Estimated by a model fitted to DFT

LaCd(110)/TlInSe2(110) was studied in ML-estimated r²SCAN+rVV10 (remark: this method failed a lab check: work of separation), where its separation work equals 1.86 J m⁻².

Within ML-estimated r²SCAN+rVV10, Nb3Te4(10-10)/ScGe(111) is found to have a separation work of 1.28 J m⁻².

Within ML-estimated r²SCAN+rVV10, CoSn(10-10)/ε-GaSe(0001) (remark: this method failed a lab check: work of separation) is found to have a separation work of 0.63 J m⁻².

ZrMo2(111)/Ag(111) was studied in ML-estimated r²SCAN+rVV10, where its separation work equals 3.03 J m⁻².

Within ML-estimated r²SCAN+rVV10, YGa2(0001)/BiI3(01-12) (remark: this method failed a lab check: work of separation) is found to have a separation work of 2.51 J m⁻².

Within ML-estimated r²SCAN+rVV10, ScNi2(100)/HfN(100) is found to have a separation work of 2.73 J m⁻².

Within ML-estimated r²SCAN+rVV10, Os(0001) on Nb2C(0001) (anti-CdI2 structure) (remark: this method has passed no lab check, and failed one on pairs that react) is found to have an ideal work of separation (W_sep) of 6.02 J m⁻².

Within ML-estimated r²SCAN+rVV10, Nb(110) on Y-ended YB2(0001) (aluminium diboride structure) (remark: this method has passed no lab check, and failed one on pairs that react) is found to have an ideal work of separation (W_sep) of 2.61 J m⁻².